# ML estimates for known or invented materials (not first-principles results)

Compound, Functional, Remark, Band offset CBM(second layer) − CBM(first layer) [eV]
"Si/Ge0.90625Sn0.09375 heterostructure, coherently strained to (110)-oriented Ge0.9Sn0.1", ML-HSE06 + SOC, this method failed a lab check, 0.28
"Zn0.5Hg0.5S0.125Se0.875/Si heterostructure, coherently strained to (001)-oriented Si", ML-HSE06 + SOC, this method failed a lab check, 0.46
"Zn0.75Cd0.25Se0.25Te0.75/In0.5Ga0.5P0.3125Sb0.6875 heterostructure, coherently strained to (001)-oriented GaSb", ML-HSE06 + SOC, this method failed a lab check, -0.48
"AlP0.75Sb0.25/AlAs0.4375P0.5625 heterostructure, coherently strained to (110)-oriented GaAs", ML-HSE06 + SOC, this method failed a lab check, 0.05
"In0.5625Al0.4375P/In0.25Ga0.75P heterostructure, coherently strained to (110)-oriented Ge", ML-HSE06 + SOC, this method failed a lab check, 0.07
"In0.125Ga0.875As0.125Sb0.875/AlAs heterostructure, coherently strained to (001)-oriented InAs0.625P0.375", ML-HSE06 + SOC, this method failed a lab check, -0.02
"In0.125Ga0.875As/In0.6875Al0.3125As0.625P0.375 heterostructure, coherently strained to (001)-oriented In0.125Ga0.875As", ML-HSE06 + SOC, this method failed a lab check, 0.19
"Al0.0625Ga0.9375Sb/Zn0.6875Mg0.3125Te heterostructure, coherently strained to (001)-oriented MgS0.3125Te0.6875", ML-HSE06 + SOC, this method failed a lab check, 0.63
"In0.5Al0.5As0.0625P0.9375/In0.125Ga0.875As heterostructure, coherently strained to (110)-oriented GaAs0.125P0.875", ML-HSE06 + SOC, this method failed a lab check, 0.19
"GaAs/In0.75Al0.25As0.375P0.625 heterostructure, coherently strained to (110)-oriented Ge", ML-HSE06 + SOC, this method failed a lab check, 0.00
In0.5625Al0.125Ga0.3125As/In0.625Al0.375As0.375P0.625 on GaAs(001), ML-HSE06 + SOC, this method failed a lab check, 0.51
"In0.25Al0.75As0.75P0.25/ZnS heterostructure, coherently strained to (001)-oriented GaAs", ML-HSE06 + SOC, this method failed a lab check, -0.09
"Mg0.1875Zn0.8125O/Al0.8125Ga0.1875N heterostructure, coherently strained to (0001)-oriented GaN", ML-HSE06 + SOC, this method failed a lab check, 1.15
"In0.0625Al0.9375P/Hg0.6875Zn0.3125S heterostructure, coherently strained to (001)-oriented Si0.5Ge0.5", ML-HSE06 + SOC, this method failed a lab check, -0.93
"Al0.625Ga0.375P0.3125Sb0.6875/In0.0625Al0.9375As heterostructure, coherently strained to (001)-oriented GaAs", ML-HSE06 + SOC, this method failed a lab check, 0.02
"Zn0.0625Cd0.9375Te/Zn0.3125Cd0.6875Se0.125Te0.875 heterostructure, coherently strained to (001)-oriented CdTe", ML-HSE06 + SOC, this method failed a lab check, -0.06
"GaAs/Al0.625Ga0.375P heterostructure, coherently strained to (001)-oriented In0.375Ga0.625P", ML-HSE06 + SOC, this method failed a lab check, -0.21
"In0.5Al0.5As0.875P0.125/Zn0.4375Cd0.3125Mg0.25S0.375Se0.625 heterostructure, coherently strained to (001)-oriented GaAs", ML-HSE06 + SOC, this method failed a lab check, -0.30
"In0.25Al0.125Ga0.625N/In0.25Al0.75N heterostructure, coherently strained to (0001)-oriented GaN", ML-HSE06 + SOC, this method failed a lab check, 0.60
Ge/Si0.46875Ge0.53125 on In0.6875Ga0.3125P(110), ML-HSE06 + SOC, this method failed a lab check, -0.01
"GaP0.5Sb0.5/Al0.25Ga0.75P heterostructure, coherently strained to (001)-oriented AlP", ML-HSE06 + SOC, this method failed a lab check, 0.11
InAs/In0.0625Al0.625Ga0.3125As0.4375Sb0.5625 on InP(001), ML-HSE06 + SOC, this method failed a lab check, 1.23
"In0.625Al0.25Ga0.125As/In0.375Al0.375Ga0.25P heterostructure, coherently strained to (001)-oriented GaAs", ML-HSE06 + SOC, this method failed a lab check, 0.37
"In0.0625Ga0.9375As0.875Sb0.125/GaAs0.8125Sb0.1875 heterostructure, coherently strained to (001)-oriented GaAs0.0625P0.9375", ML-HSE06 + SOC, this method failed a lab check, 0.04
Hg0.375Zn0.625S/In0.1875Al0.5Ga0.3125As on GaAs(001), ML-HSE06 + SOC, this method failed a lab check, 0.86
Al0.5Ga0.5N/In0.1875Al0.6875Ga0.125N on InN(0001), ML-HSE06 + SOC, this method failed a lab check, -0.10
"Al0.8125Ga0.1875Sb/In0.125Ga0.875As heterostructure, coherently strained to (001)-oriented In0.625Ga0.375P", ML-HSE06 + SOC, this method failed a lab check, -0.32
Ge0.96875Sn0.03125/ZnS0.375Se0.625 on Ge(110), ML-HSE06 + SOC, this method failed a lab check, 0.06
"MgSe0.5Te0.5/CdS0.1875Se0.3125Te0.5 heterostructure, coherently strained to (001)-oriented CdTe", ML-HSE06 + SOC, this method failed a lab check, -1.09
"Si0.96875Sn0.03125/Si0.4375Ge0.5625 heterostructure, coherently strained to (001)-oriented Ge", ML-HSE06 + SOC, this method failed a lab check, 0.43
"Hg0.125Mg0.875S/Si0.53125Ge0.46875 heterostructure, coherently strained to (110)-oriented GaAs", ML-HSE06 + SOC, this method failed a lab check, -0.09
GaAs0.3125Sb0.6875/AlAs on GaSb(110), ML-HSE06 + SOC, this method failed a lab check, 0.24